Estimated by a model fitted to DFT

According to ML-HSE06 hybrid DFT, an O-on-C substitution neighboring Ni at an interstitial site (O(C)–Ni(i)) in 3C-silicon carbide has an E_b for O(C)⁰ + Ni(i)⁰ -> (O(C)-Ni(i))⁰ (energy released on pairing) of 1.05 eV.